triclinic Cu2Bi2O5 (space group #1) | ML-HSE | electronic permittivity: 5.50
monoclinic BaGe(TaO4)2 (space group #12), (11-2) facet | ML-r2SCAN+rVV10 | ionization potential: 7.12 eV